Estimates for ideal, clean interfaces

P6/mmm YSi2(10-10) on Fm-3m Ag(110); surrogate r2SCAN+rVV10; work per unit area to separate the interface into two free surfaces 1.8 J m-2
Al (111) on top of B-ended aluminium diboride-type TiB2 (0001); surrogate r2SCAN+rVV10 (remark: this method has passed no lab check, and failed one on pairs that react); reversible work per unit area to separate the interface into two free surfaces 3.44 J m-2
ScGe2 (021)/RuAl (110) junction; surrogate r2SCAN+rVV10; work per unit area to separate the interface into two free surfaces 3.28 J m-2
Ba2ZnSb2 (010)/BaTiF6 (10-10) junction; surrogate r2SCAN+rVV10; work per unit area to separate the interface into two free surfaces 0.43 J m-2
RhSi (111)/TmIn3 (111) junction; surrogate r2SCAN+rVV10; work per unit area to separate the interface into two free surfaces 3.02 J m-2
SnTe (100)/PbClF (001) junction; surrogate r2SCAN+rVV10; work per unit area to separate the interface into two free surfaces 0.24 J m-2
I23 Bi12GeO20(100) on Pnna GeAsSe(001); surrogate r2SCAN+rVV10; work per unit area to separate the interface into two free surfaces 0.32 J m-2
Hf3Si2 (100)/Co2Si (001) junction; surrogate r2SCAN+rVV10; work per unit area to separate the interface into two free surfaces 4.69 J m-2
P63/mmc Ta4AlC3(0001) on P63/mmc MoTe2(0001); surrogate r2SCAN+rVV10 (remark: this method failed a lab check: work of separation); work per unit area to separate the interface into two free surfaces 1.6 J m-2
K2PdCl4 (111)/AlN (10-10) junction; surrogate r2SCAN+rVV10; work per unit area to separate the interface into two free surfaces 0.57 J m-2
CaP (10-10)/KBr (100) junction; surrogate r2SCAN+rVV10; work per unit area to separate the interface into two free surfaces 0.63 J m-2
Be (0001) on top of CrB-type YSi (010); surrogate r2SCAN+rVV10 (remark: this method has passed no lab check, and failed one on pairs that react); reversible work per unit area to separate the interface into two free surfaces 2.22 J m-2
HfGeTe4 (010)/CuGaSe2 (110) junction; surrogate r2SCAN+rVV10; work per unit area to separate the interface into two free surfaces 0.29 J m-2
P4/mmm CuAu(110) on Fm-3m Ac(110); surrogate r2SCAN+rVV10; work per unit area to separate the interface into two free surfaces 2.62 J m-2
NdPt2 (100)/ErMg (100) junction; surrogate r2SCAN+rVV10; work per unit area to separate the interface into two free surfaces 3.67 J m-2
BaTiF6 (10-10)/cubic C (100) junction; surrogate r2SCAN+rVV10; work per unit area to separate the interface into two free surfaces 0.38 J m-2
Zn (0001) on top of antifluorite-type Na2O (110); surrogate r2SCAN+rVV10 (remark: this method failed a lab check: a work of adhesion's change between two substrates); reversible work per unit area to separate the interface into two free surfaces 1.12 J m-2
HfSi2 (010)/Cu2CdGeSe4 (001) junction; surrogate r2SCAN+rVV10 (remark: this method failed a lab check: work of separation); work per unit area to separate the interface into two free surfaces 1.92 J m-2
Na (110)/Ba2NF (10-14) junction; surrogate r2SCAN+rVV10 (remark: this method failed a lab check: work of separation); work per unit area to separate the interface into two free surfaces 0.34 J m-2
Ni (100)/Nb6C5 (021) junction; surrogate r2SCAN+rVV10; work per unit area to separate the interface into two free surfaces 3.24 J m-2
HoTl (110)/PrMg2 (111) junction; surrogate r2SCAN+rVV10; work per unit area to separate the interface into two free surfaces 1.92 J m-2
RbSmO2 (10-14)/B6As (01-12) junction; surrogate r2SCAN+rVV10; work per unit area to separate the interface into two free surfaces 1.15 J m-2
V3B4 (001)/hexagonal Co (0001) junction; surrogate r2SCAN+rVV10; work per unit area to separate the interface into two free surfaces 4.9 J m-2
PtCoO2 (01-12)/TaNi2 (001) junction; surrogate r2SCAN+rVV10; work per unit area to separate the interface into two free surfaces 2.99 J m-2
Ru (0001)/Cs2O (0001) junction; surrogate r2SCAN+rVV10 (remark: this method failed a lab check: work of separation); work per unit area to separate the interface into two free surfaces 0.74 J m-2
ThNi2 (10-10)/Nb3Au (111) junction; surrogate r2SCAN+rVV10; work per unit area to separate the interface into two free surfaces 4.88 J m-2
PdCoO2 (0001)/CrB4 (001) junction; surrogate r2SCAN+rVV10; work per unit area to separate the interface into two free surfaces 5.27 J m-2
TmMg (110)/InTaO4 (010) junction; surrogate r2SCAN+rVV10 (remark: this method failed a lab check: work of separation); work per unit area to separate the interface into two free surfaces 2.74 J m-2
V3Si (111)/Na2Te (111) junction; surrogate r2SCAN+rVV10 (remark: this method failed a lab check: work of separation); work per unit area to separate the interface into two free surfaces 0.85 J m-2
P4/mbm Hf3Ge2(110) on P63/mmc La(0001); surrogate r2SCAN+rVV10; work per unit area to separate the interface into two free surfaces 3.07 J m-2
MoB (001)/CdZnTe2 (001) [zincblende (100)] junction; surrogate r2SCAN+rVV10 (remark: this method failed a lab check: work of separation); work per unit area to separate the interface into two free surfaces 1.17 J m-2
SrAg5 (10-10)/AgCl (100) junction; surrogate r2SCAN+rVV10 (remark: this method failed a lab check: work of separation); work per unit area to separate the interface into two free surfaces 1.52 J m-2